Predictions of a model fitted to DFT for materials that may not exist (not calculations)

Task: estimate the ML-DFT-r2SCAN result for Bi3Ti deposited on a-Al2O3 (remark: a learned potential made the glass; this method failed a lab check).
Answer: effective metal work function 4.23 eV

Q: What does ML-DD-RSH-CAM give for an Al_Ge center in Al2Ge4O11 (space group P-1) (remark: further charges may be stable)?
A: The (0/−) defect level above the top of the valence band is 2.82 eV.

Task: estimate the ML-DFT-HSE06 result for AgRh2Se4 (space group Fd-3m).
Answer: predicted band gap E_g 0.00 eV

Q: What does ML-DFT-r2SCAN give for manganese dissolved at low concentration in Cr (space group Im-3m)?
A: The enthalpy of dissolution of the solute from its elemental form is 0.26 eV.

Task: estimate the ML-DFT-r2SCAN result for the (10-10) face of Cu3Hg (space group P63/mmc).
Answer: E_ads(H) from r2SCAN -0.20 eV

Task: estimate the ML-r²SCAN+rVV10 result for BaHfB2As12O24 (space group P21).
Answer: compression modulus 26.4 GPa

Q: What does ML-DFT-r2SCAN give for Fe3Ge on top of N-terminated diamond(100)?
A: The interface energy E_int is 4.07 J/m².

Q: What does ML-DFT-r2SCAN give for Sc5Ni2Bi2 (space group Cmce)?
A: The ħω_p is 1.72 eV.

Q: What does ML-DFT-r2SCAN give for NaCuMgTe2 (space group P3m1) (remark: without LO-TO splitting)?
A: The highest Γ-point phonon frequency is 260 cm⁻¹.

Q: What does an ML model of the study of adsorption in HSE06+D4 (starting from r²SCAN's structures) give for the (0001) surface of ZnZrO3 (space group R-3)?
A: The E_ads of OH (HSE06+D4) is 2.53 eV.

Q: What does ML-DFT-r2SCAN give for the (001) surface of Ba2CuAgN (space group P21/m)?
A: The work function φ is 2.26 eV.

Q: What does ML-r²SCAN+rVV10 with HSE06 band edges give for Pmc21 AlGaN2(010) [wurtzite (10-10)]/Fm-3m BaTe(100)?
A: The valence band offset ΔE_v (positive if lower in BaTe) is -1.21 eV.

Q: What does ML-r²SCAN with HSE06 band edges give for Al on Sn's site in Ba3Sn2 (space group P43212) (remark: further charges may be stable)?
A: The (0/−) defect level above the top of the valence band is 0.39 eV.

Task: estimate the ML-DFT-r2SCAN result for Mo0.59Co0.06B0.35 metallic glass (remark: a learned potential made the glass).
Answer: density ρ 8.82 g/cc

Q: What does ML-RPBE give for the (100) face of MnNi4Rh (space group C2/m)?
A: The E_ads of OH (RPBE) is -0.10 eV.

Q: What does ML-r²SCAN+rVV10 give for the (010) face of cation-ordered wurtzite Zn3WN4?
A: The ionization energy is 5.69 eV.

Q: What does ML-DFT-r2SCAN give for PdIn on top of ZnO(0001)?
A: The interface energy E_int is 1.15 J/m².

Q: What does ML-r²SCAN+rVV10 with HSE06 band edges give for F-43m AlSb(100)/Fm-3m PbSe(111), fit 2?
A: The valence band offset ΔE_v (positive if lower in PbSe) is 0.33 eV.

Task: estimate the ML-DFT-r2SCAN result for LaSnBi (space group Cmcm).
Answer: compression modulus 57 GPa

Task: estimate the ML-DFT-r2SCAN result for Mg3Nb deposited on a-Al2O3, with 7 interfacial O atoms per nm² (remark: a learned potential made the glass; this method failed a lab check).
Answer: effective metal work function 3.29 eV

Q: What does ML-r²SCAN with HSE06 band edges give for IrSn2 on top of H-terminated diamond(110) (remark: this method failed a lab check)?
A: The Schottky barrier to the conduction band is 4.91 eV.

Task: estimate the ML model of an optimally tuned hybrid result for FrRhF6 (space group R-3).
Answer: predicted band gap E_g 3.79 eV

Q: What does ML-DFT-r2SCAN give for LaRh3B2 (space group P6/mmm)?
A: The intrinsic resistivity at 300 K is 35.6 μΩ-cm.

Task: estimate the ML-DFT-r2SCAN result for the (001) face of YCs5F8 (space group I-4m2).
Answer: ionization energy 5.65 eV

Task: estimate the ML-r²SCAN+rVV10 with HSE06 band edges result for an In_Cd center in Cd4SeS3 (space group Pmn21) (remark: further charges may be stable).
Answer: (+/0) defect level above the top of the valence band 2.00 eV

Q: What does ML-r²SCAN+rVV10 with HSE06 band edges give for 1L ZrSe2 on a Ti(0001) electrode (remark: this method failed a lab check)?
A: The Schottky barrier to the conduction band is 0.43 eV.

Task: estimate the ML-DFT-HSE06 result for Co3Si8 (space group Pm-3m).
Answer: predicted band gap E_g 0.00 eV

Q: What does ML-r²SCAN+rVV10 give for a-Al0.44B0.4Nb0.16O1.66 (remark: a learned potential made the glass)?
A: The energy of formation ΔE_f is -2.86 eV per atom.

Task: estimate the ML-r²SCAN+rVV10 result for CsAgMgBr4 (space group P21/m).
Answer: m_h* 1.79 m0

Q: What does an ML model of a dielectric-dependent hybrid with spin–orbit coupling give for SrGeO3/KTa0.5Nb0.5O3 grown on BaSn0.5Ge0.5O3(001) (remark: this method failed a lab check)?
A: The valence band offset ΔE_v (positive if lower in KTa0.5Nb0.5O3) is 0.29 eV.

Q: What does an ML model of the study of a defect (r²SCAN, against HSE06's band edges) give for interstitial H in Ga2SiSe (space group I-42d) (remark: further charges may be stable)?
A: The defect formation energy at mid-gap under the most favorable growth conditions is 1.65 eV.

Task: estimate the ML-r²SCAN+rVV10 with HSE06 band edges result for 1L SnSe on a W(111) electrode (remark: this method failed a lab check).
Answer: Schottky barrier to the conduction band 0.72 eV